A fitted model's guesses (not simulated directly):

We ran ML-r2SCAN with hybrid band edges on amorphous Hf2Sc2O7 on Ge (remark: a learned potential made the glass; this method failed a lab check) and found that its electron injection barrier is 2.7 eV.
When amorphous Zn₀.₆Sc₀.₄O₁.₂ on a GaN substrate is calculated with ML-r2SCAN with hybrid band edges (remark: a learned potential made the glass; this method failed a lab check), the electron injection barrier is 0.4 eV.
We ran ML-r2SCAN with hybrid band edges on amorphous TaO2 on GaSb (remark: a learned potential made the glass; this method failed a lab check) and found that its electron injection barrier is 1.4 eV.
We ran ML-r2SCAN with hybrid band edges on amorphous Sc₂O₃ on a Ga₂AsP substrate (remark: a learned potential made the glass; this method failed a lab check) and found that its electron injection barrier is 1.5 eV.
We ran ML-r2SCAN with hybrid band edges on amorphous Ti₀.₈Si₀.₂O₂ on a 3C-SiC substrate (remark: a learned potential made the glass; this method failed a lab check) and found that its electron injection barrier is 1.1 eV.
When amorphous Ti0.8Mg0.2O1.54N0.17 on GaN is calculated with ML-r2SCAN with hybrid band edges (remark: a learned potential made the glass; this method failed a lab check), the electron injection barrier is 0.5 eV.
When amorphous Sm₀.₈Si₀.₂O₁.₃₇N₀.₁₅ on a 4H-SiC substrate is calculated with ML-r2SCAN with hybrid band edges (remark: a learned potential made the glass; this method failed a lab check; 4f levels left out), the electron injection barrier is 0.5 eV.
When amorphous Zr0.7P0.3O1.31N0.56 on 4H-SiC is calculated with ML-r2SCAN with hybrid band edges (remark: a learned potential made the glass; this method failed a lab check), the electron injection barrier is 0.4 eV.
When amorphous Al₀.₅Tm₀.₅O₁.₂₉N₀.₁₄ on a 4H-SiC substrate is calculated with ML-r2SCAN with hybrid band edges (remark: a learned potential made the glass; this method failed a lab check; 4f levels left out), the electron injection barrier is 0.6 eV.
When amorphous Si₀.₆Zr₀.₄Se₂ on a GaN substrate is calculated with ML-r2SCAN with hybrid band edges (remark: a learned potential made the glass; this method failed a lab check), the electron injection barrier is 1.3 eV.
We ran ML-r2SCAN with hybrid band edges on amorphous Nb₀.₇Ti₀.₃O₂.₃₅ on a single-layer MoS₂ substrate (remark: a learned potential made the glass; this method failed a lab check) and found that its electron injection barrier is 0.4 eV.
We ran ML-r2SCAN with hybrid band edges on amorphous AlInO₃ on a single-layer MoS₂ substrate (remark: a learned potential made the glass; this method failed a lab check) and found that its electron injection barrier is 0.2 eV.
When amorphous Ga₀.₇Mg₀.₃O₀.₉₈N₀.₂₅ on a GaN substrate is calculated with ML-r2SCAN with hybrid band edges (remark: a learned potential made the glass; this method failed a lab check), the electron injection barrier is 0.3 eV.
When amorphous Si0.6Al0.4O1.54N0.17 on 4H-SiC is calculated with ML-r2SCAN with hybrid band edges (remark: a learned potential made the glass; this method failed a lab check), the electron injection barrier is 2.0 eV.
We ran ML-r2SCAN with hybrid band edges on amorphous Ti₀.₉Lu₀.₁O₁.₉₅ on a Ga₂AsP substrate (remark: a learned potential made the glass; this method failed a lab check) and found that its electron injection barrier is 0.2 eV.
When amorphous Al₀.₉Nb₀.₁O₁.₆ on an InGaSb₂ substrate is calculated with ML-r2SCAN with hybrid band edges (remark: a learned potential made the glass; this method failed a lab check), the electron injection barrier is 2.7 eV.
When amorphous Zr₀.₈Sc₀.₂O₁.₉ on an InGaSb₂ substrate is calculated with ML-r2SCAN with hybrid band edges (remark: a learned potential made the glass; this method failed a lab check), the electron injection barrier is 2.5 eV.
We ran ML-r2SCAN with hybrid band edges on amorphous La₀.₅Ti₀.₅O₁.₂₇N₀.₃₂ on a GaN substrate (remark: a learned potential made the glass; this method failed a lab check) and found that its electron injection barrier is 1.0 eV.
We ran ML-r2SCAN with hybrid band edges on amorphous B₀.₆Si₀.₄O₁.₈ on a single-layer WSe₂ substrate (remark: a learned potential made the glass; this method failed a lab check) and found that its electron injection barrier is 2.7 eV.
We ran ML-r2SCAN with hybrid band edges on amorphous Nb₀.₇Y₀.₃O₂.₂ on a Si substrate (remark: a learned potential made the glass; this method failed a lab check) and found that its electron injection barrier is 0.4 eV.
When amorphous Dy₀.₈Ba₀.₂O₁.₄ on a single-layer WSe₂ substrate is calculated with ML-r2SCAN with hybrid band edges (remark: a learned potential made the glass; this method failed a lab check; 4f levels left out), the electron injection barrier is 2.7 eV.
When amorphous Ge₀.₆Ga₀.₄O₁.₈ on a single-layer WS₂ substrate is calculated with ML-r2SCAN with hybrid band edges (remark: a learned potential made the glass; this method failed a lab check), the electron injection barrier is -0.1 eV.
When amorphous Ti0.8B0.2O1.5 on 4H-SiC is calculated with ML-r2SCAN with hybrid band edges (remark: a learned potential made the glass; this method failed a lab check), the electron injection barrier is -0.3 eV.
When amorphous Al₀.₉Mg₀.₁O₁.₄₅ on a single-layer MoS₂ substrate is calculated with ML-r2SCAN with hybrid band edges (remark: a learned potential made the glass; this method failed a lab check), the electron injection barrier is 2.4 eV.
We ran ML-r2SCAN with hybrid band edges on amorphous Zr₀.₇Al₀.₃O₁.₈₅ on a GaAs substrate (remark: a learned potential made the glass; this method failed a lab check) and found that its electron injection barrier is 1.8 eV.
We ran ML-r2SCAN with hybrid band edges on amorphous Al0.6Ga0.4O1.5 on AlGaAs2 (remark: a learned potential made the glass; this method failed a lab check) and found that its electron injection barrier is 0.3 eV.
We ran ML-r2SCAN with hybrid band edges on amorphous Sm₂O₃ on an InGaP₂ substrate (remark: a learned potential made the glass; this method failed a lab check; 4f levels left out) and found that its electron injection barrier is 1.4 eV.
We ran ML-r2SCAN with hybrid band edges on amorphous Al0.6Y0.4O1.5 on SiGe (remark: a learned potential made the glass; this method failed a lab check) and found that its electron injection barrier is 2.2 eV.
We ran ML-r2SCAN with hybrid band edges on amorphous P₀.₈Er₀.₂O₁.₅ on a SiGe₃ substrate (remark: a learned potential made the glass; this method failed a lab check; 4f levels left out) and found that its electron injection barrier is 4.1 eV.
When amorphous Ge₀.₇Hf₀.₃O₁.₇₁N₀.₁₉ on a GaAs substrate is calculated with ML-r2SCAN with hybrid band edges (remark: a learned potential made the glass; this method failed a lab check), the electron injection barrier is 1.1 eV.
When amorphous Al0.6Ge0.4O0.38N0.88 on GaSb is calculated with ML-r2SCAN with hybrid band edges (remark: a learned potential made the glass; this method failed a lab check), the electron injection barrier is 1.2 eV.
When amorphous Nb₀.₆Y₀.₄O₁.₈N₀.₂ on a single-layer WS₂ substrate is calculated with ML-r2SCAN with hybrid band edges (remark: a learned potential made the glass; this method failed a lab check), the electron injection barrier is 0.8 eV.